Estimated by a model fitted to DFT

With surrogate r²SCAN+rVV10, we obtain for Cu(111)/ZrO2(001) (tetragonal zirconia structure) (remark: this method failed a lab check: a work of adhesion's change between two substrates) an ideal work of separation of 0.9 J/m^2.

Calculations on orthorhombic ZrTe5(010) on tetragonal FePt(101) with surrogate r²SCAN+rVV10 yield an ideal work of separation of 1 J/m^2.

Calculations on fluorite-type NiSi2(110) on tetragonal ZnSiAs2(110) with surrogate r²SCAN+rVV10 (remark: this method failed a lab check: work of separation) yield an ideal work of separation of 1.5 J/m^2.

Calculations on fcc Al(111) on tetragonal InGaSb2(100) [zincblende (110)] with surrogate r²SCAN+rVV10 (remark: this method failed a lab check: work of separation) yield an ideal work of separation of 0.8 J/m^2.

With surrogate r²SCAN+rVV10, we obtain for Pm-3m MgAu(100) on Fd-3m CoCr2O4(110) (remark: this method failed a lab check: work of separation) an ideal work of separation of 2.3 J/m^2.

Calculations on tetragonal ZrS(001) on tetragonal Ti5Te4(100) with surrogate r²SCAN+rVV10 yield an ideal work of separation of 0.4 J/m^2.

Calculations on cubic YP(100) on perovskite NdScO3(001) with surrogate r²SCAN+rVV10 (remark: this method failed a lab check: work of separation) yield an ideal work of separation of 1.2 J/m^2.

With surrogate r²SCAN+rVV10, we obtain for Fm-3m TaN(100) on I4/mcm Zr2Ni(101) an ideal work of separation of 3.4 J/m^2.